README: all listed values are machine-learned estimates of what the stated method would give and should not be cited as calculations or measurements. Some random noise has been added.

Here the pair binding energy (energy cost of separating the pair) for neutral pair from neutral constituents for a Ga-for-In substitution complexed with interstitial Mn in zinc-blende InP (F-43m, No. 216) is given by ML-DFT-HSE06 as about 0.75 eV.
The binding energy E_b (neutral defects, positive if bound) that ML-DFT-HSE06 assigns to a vanadium interstitial complexed with a substitutional molybdenum atom in Si is about 2.35 eV.
Applied to La on Ge's site next to Nb on Ge's site in diamond-cubic Ge (Fd-3m), ML-DFT-HSE06 gives the binding energy Eb (> 0 is attractive) for neutral pair from neutral constituents as 3.2 eV.
Property: work of separation (relaxed separated slabs minus the joined interface, per unit area, with the impurity on its preferred side); system: the Zn(0001)/V-ended V3Si(111) junction incorporating zirconium at a dose of 7.9e14 cm^-2 (remark: this method has passed no lab check, and failed one on pairs that react); ML-r2SCAN+rVV10 value: 3.11 J m-2.
For WS2 monolayer containing substitutional silicon on the W site and a vacancy left by a missing S atom as nearest neighbours, we find the ML-DFT-HSE06 binding energy (cost of moving the two defects far apart, all species neutral) to be 1.76 eV.
The binding energy (positive if they attract) (between neutral defects) that ML-DFT-HSE06 assigns to the complex formed by substitutional Se and a Mo interstitial in silicon-I is 0.47 eV.
This section concerns the complex formed by substitutional Y and a Ti interstitial in elemental silicon-I, whose E_bind (positive if bound) for neutral defects in ML-DFT-HSE06 is 2.06 eV.
